About these data: all values are estimated by a machine-learned model of the named method and are neither calculated nor measured. Some random noise has been added.

We report the estimated HSE06 hybrid DFT E_bind for neutral pair from neutral constituents (energy released on pairing) for a manganese–ruthenium defect pair (Mn_Ge–Ru_Si) in zinc-blende Si0.5Ge0.5 (No. 216, ordered arrangement of the alloy atoms) as 1.48 eV.
As for the complex formed by Mo at a substitutional site and vanadium at an interstitial site in silicon, the complex binding energy (positive if bound) for neutral defects with estimated HSE06 hybrid DFT comes out at 2.36 eV.
Within the estimated HSE06 hybrid DFT approximation, the association energy (> 0 is attractive) for neutral pair from neutral constituents for W on Si's site next to interstitial W in zinc-blende SiGe (F-43m, an ordered alloy) takes the value 2.2 eV.
Here the Eb (> 0 is attractive) for neutral defects for Fe on Ge's site next to interstitial Mn in zinc-blende SiGe (F-43m, an ordered alloy) is given by estimated HSE06 hybrid DFT as about 1.6 eV.
The short answer is that the estimated HSE06 hybrid DFT E$_{bind}$ (positive means attraction) for neutral defects for Al on Si's site next to interstitial Pd in diamond cubic Si (Fd-3m) is 1.8 eV.
Modelling the Ga3CV complex in diamond-cubic Ge (Fd-3m) with estimated HSE06 hybrid DFT, one finds that the cluster binding energy (isolated neutral vacancy and dopants minus the neutral cluster) is 2.0 eV.
Note on the Ni$_{i}$-Sn$_{Si}$ associate in diamond cubic Si (Fd$\bar{3}$m, cubic): pairing energy (energy released on pairing) for neutral defects with estimated HSE06 hybrid DFT is about -0.15 eV.
For a Se substitutional next to a H substitutional in diamond-cubic germanium, the complex binding energy (neutral pair from neutral constituents, positive if bound) expected from estimated HSE06 hybrid DFT is 2.33 eV.
Estimated E_bind (neutral pair from neutral constituents, isolated defects minus complex) for the (Na_Si–Be_Si) defect complex in silicon (Si) (estimated HSE06 hybrid DFT): 1.7 eV.
In this work, the trap binding energy (last interstitial only, all species neutral, positive if trapped) for an interstitial W atom trapped by a cluster of four N substituted next to a vacancy in diamond-cubic Ge (Fd-3m) at the estimated HSE06 hybrid DFT level is 3.3 eV.
